Surrogate-model predictions

Formula & Symmetry & System & Functional & Remark & Result \\
\hline
diamond cubic Si & Fd-3m & Zn_Si-N_i pair & ML-HSE06 & shallow levels aren't counted & ε(0/-1) − E_V 0.48 eV \\
SiC & F-43m & Ni(C) diffusing via V(C) with charge +1, 3C & ML-r2SCAN & - & energy barrier for diffusion (excluding formation) 5.46 eV \\
wurtzite GaN & P63mc & interstitial Ni next to interstitial Ni & ML-HSE06 & shallow levels aren't counted & thermodynamic +2/+1 level above the valence band 1.32 eV \\
wurtzite AlN & - & P_N-Ti_Al pair & estimated HSE06 & - & binding energy of the -1 complex 0.55 eV \\
monoclinic HfO2 & P21/c & W_Hf-W_Hf pair & surrogate HSE06 & - & binding energy for all-neutral constituents 0.17 eV \\
Al2O3 & R-3c & Ta interstitial, q = +3, corundum & estimated r2SCAN & - & kinetic barrier to long-range diffusion 3.44 eV \\
zinc-blende CdTe & F-43m & 1NN complex of Cl at an interstitial site with one Cr atom in an interstitial position & surrogate HSE06 & - & complex binding energy with E_F at mid-gap 0.58 eV \\
HfZrO4 & Pc & Ge replacing a Zr atom beside Cu substituting for Hf, an ordered alloy & ML-estimated HSE06 & - & binding energy (positive if they attract) (Cu_Hf(-3) + Ge_Zr(0) → Cu_Hf–Ge_Zr(-3)) 0.45 eV \\